| compound | method | remark | result |
|---|---|---|---|
| cubic ScN(100) on top of antifluorite Li2O(111) | ML-r2SCAN+rVV10 with HSE06 band edges | - | band offset VBM(ScN) − VBM(Li2O) 2.27 eV |
| trigonal ThCu2P2(0001) on top of tetragonal TeO2(100), coincidence cell 2 | ML-r2SCAN+rVV10 with HSE06 band edges | - | band offset VBM(ThCu2P2) − VBM(TeO2) 2.37 eV |
| rhombohedral BiI3(01-12) on top of tetragonal Ca2ZnN2(001) | ML-r2SCAN+rVV10 with HSE06 band edges | - | band offset VBM(BiI3) − VBM(Ca2ZnN2) -1.86 eV |
| PbFCl-type BaHBr(001) on top of cubic BaS(100) | ML-r2SCAN+rVV10 with HSE06 band edges | - | band offset VBM(BaHBr) − VBM(BaS) -0.65 eV |
| Fm-3m TbN(100) on P63mc ZnO(10-10), fit 4 | ML-r2SCAN+rVV10 with HSE06 band edges | 4f levels left out | band offset VBM(TbN) − VBM(ZnO) 2.01 eV |
| rhombohedral InSe(0001) on top of tetragonal ZnF2(110), coincidence cell 2 | ML-r2SCAN+rVV10 with HSE06 band edges | - | band offset VBM(InSe) − VBM(ZnF2) 4.60 eV |
| cubic SrMnO3(110) on top of cubic GaSb(110) | ML-r2SCAN+rVV10 with HSE06 band edges | - | band offset VBM(SrMnO3) − VBM(GaSb) -1.81 eV |
| P63mc AlN(10-10) on C2/m Ga2O3(100) | ML-r2SCAN+rVV10 with HSE06 band edges | - | band offset VBM(AlN) − VBM(Ga2O3) 1.51 eV |
| P4/nmm NaMgAs(001) on Pnma Sr2Sn(100) | ML-r2SCAN+rVV10 with HSE06 band edges | - | band offset VBM(NaMgAs) − VBM(Sr2Sn) -1.40 eV |
| rhombohedral SrCN2(01-12) on top of tetragonal AlInAs2(100) [zincblende (110)] | ML-r2SCAN+rVV10 with HSE06 band edges | - | band offset VBM(SrCN2) − VBM(AlInAs2) -2.24 eV |
| orthorhombic RuAs2(101) on top of cubic BaO(100) | ML-r2SCAN+rVV10 with HSE06 band edges | - | band offset VBM(RuAs2) − VBM(BaO) 1.76 eV |
| monoclinic ZnV2O6(10-1) on top of cubic SrO(100) | ML-r2SCAN+rVV10 with HSE06 band edges | - | band offset VBM(ZnV2O6) − VBM(SrO) -2.01 eV |
| orthorhombic GeS(100) on top of tetragonal WO3(001) | ML-r2SCAN+rVV10 with HSE06 band edges | - | band offset VBM(GeS) − VBM(WO3) 1.90 eV |
| P6322 BaAl2O4(0001) on I41/amd TiO2(112) | ML-r2SCAN+rVV10 with HSE06 band edges | - | band offset VBM(BaAl2O4) − VBM(TiO2) 0.15 eV |
| cubic CsF(100) on top of rhombohedral CuAlO2(01-12) | ML-r2SCAN+rVV10 with HSE06 band edges | - | band offset VBM(CsF) − VBM(CuAlO2) -3.68 eV |
| cubic CsF(100) on top of orthorhombic BaTiO3(010) | ML-r2SCAN+rVV10 with HSE06 band edges | - | band offset VBM(CsF) − VBM(BaTiO3) -2.00 eV |